# Predictions of a model fitted to DFT for real and hypothetical materials (not simulated directly)

With ML-DFT (r2SCAN), we obtain for Sn4As4Au3 (space group No. 194) a shear modulus of 24.7 GPa.

With ML-DFT (r2SCAN), we obtain for titanium gold nitride (Ti2AuN) (space group No. 87) a phonon-limited resistivity at 300 K of 36.8 μΩ cm.

Calculations on La3(TeO6)(AlO3) (space group P63) with ML-DFT (r2SCAN) yield a shear modulus of 54 GPa.

Calculations on the junction between AlAs1−xSbx (x = 0.9375) and In0.3125Al0.6875As0.875P0.125, pseudomorphic on CdSe(001) with ML-HSE06 + spin-orbit coupling (remark: this method failed a lab check) yield an electron barrier from the first layer into the second of -0.46 eV.

Calculations on BTi2SbO8(10-1) surface (space group No. 13) with ML-DFT (r2SCAN) yield an ionization energy of 7.94 eV.

Calculations on NaVO3 (space group R-3) with ML-r²SCANh (remark: without LO-TO splitting) yield a highest zone-center phonon frequency of 831 cm-1.

Calculations on intermetallic Cu8Al3Ga (space group No. 1) with ML-DFT (r2SCAN) yield a plasma frequency of 6.22 eV.

Calculations on a Mn atom occupying a Li lattice site (Mn_Li) in Li2(OH)I (space group No. 62) with ML-r²SCAN with HSE06 band edges (remark: further charges may be stable) yield a transition level above valence band (+1/0) of 4.18 eV.

Calculations on thulium nickel silicide (TmNiSi) (space group No. 189) with ML-DFT (r2SCAN) (remark: 4f levels left out) yield an estimated band gap of 0.00 eV.

With ML-DFT (r2SCAN), we obtain for the interface between crystalline NbScN2 and a-SiO2 (remark: a learned potential made the glass; this method failed a lab check) an effective work function of 3.37 eV.

With ML-r²SCAN+rVV10, we obtain for the (11-20) surface of cadmium beryllium sulfide (CdBeS2) (space group No. 160) an ionization energy of 6.21 eV.

With ML-DFT (r2SCAN), we obtain for a dilute V impurity in Zr (space group No. 191) a heat of solution from its element of 0.61 eV.

Calculations on Sn(100) on LaAlO3(10−14) (rhombohedral perovskite structure) with ML-r²SCAN+rVV10 with HSE06 band edges yield an electron barrier of 1.38 eV.

Calculations on intermetallic ZrBi2 (space group No. 139) with ML-DFT (r2SCAN) yield a formation energy of -0.27 eV/atom.

Calculations on Rb2PbAs4O12 (space group No. 82) with ML-DFT (r2SCAN) yield a shear modulus of 17.3 GPa.

With ML-RPBE, we obtain for NaBaTaVO6(112) surface (space group No. 129) an adsorption energy of N by RPBE of 1.25 eV.